Learned estimates of DFT results for known or invented materials (not calculations).

With ML-r²SCAN+rVV10, we obtain for CuAu(101) on NbMg(101) [P4/mmm] (remark: this method failed a lab check) a work of separation of 3.21 J/m².
Calculations on IrO2(100) on ZnO(11-20) with ML-r²SCAN+rVV10 (remark: this method failed a lab check) yield a work of separation of 1.78 J/m².
With ML-r²SCAN+rVV10, we obtain for YNiBi(110) on In2Si2O7(010) (remark: this method failed a lab check) a work of separation of 2.10 J/m².
With ML-r²SCAN+rVV10, we obtain for Ni3Sn4(001) on RuTe2(100) (remark: this method failed a lab check) a work of separation of 1.36 J/m².
Calculations on LaMg(110) on Nb4N5(001) with ML-r²SCAN+rVV10 (remark: this method failed a lab check) yield a work of separation of 2.16 J/m².
Calculations on HfC(100) on WS2(0001) with ML-r²SCAN+rVV10 (remark: this method failed a lab check) yield a work of separation of 0.55 J/m².
With ML-r²SCAN+rVV10, we obtain for cubic C(100) on TiC(100) (remark: this method failed a lab check) a work of separation of 3.73 J/m².
With ML-r²SCAN+rVV10, we obtain for Ag(110) on GeSb2Se4(0001) [R-3m] (remark: this method failed a lab check) a work of separation of 0.84 J/m².
With ML-r²SCAN+rVV10, we obtain for SrBi2O4(100) on zinc-blende SrTe(110) (remark: this method failed a lab check) a work of separation of 0.30 J/m².
With ML-r²SCAN+rVV10, we obtain for I4/mmm TiGa3(001) on P42/mnm SnO2(100) (remark: this method failed a lab check) a work of separation of 2.43 J/m².
Calculations on Na(110) on Mo5Ge3(101), fit 2 with ML-r²SCAN+rVV10 (remark: this method failed a lab check) yield a work of separation of 1.36 J/m².
With ML-r²SCAN+rVV10, we obtain for LiF(100) on rhombohedral Ga2O3(10-11) (remark: this method failed a lab check) a work of separation of 0.69 J/m².
Calculations on P4/nmm ThOS(001) on Cmcm Zr3AlN(010) with ML-r²SCAN+rVV10 (remark: this method failed a lab check) yield a work of separation of 2.38 J/m².
Calculations on Th2N2Te(101) on SnO2(110), fit 2 with ML-r²SCAN+rVV10 (remark: this method failed a lab check) yield a work of separation of 1.17 J/m².
Calculations on TbMg(110) on Sb2S3(100) with ML-r²SCAN+rVV10 (remark: this method failed a lab check) yield a work of separation of 2.85 J/m².
Calculations on AlPO4(10-10) on BaTe(100) with ML-r²SCAN+rVV10 (remark: this method failed a lab check) yield a work of separation of 0.56 J/m².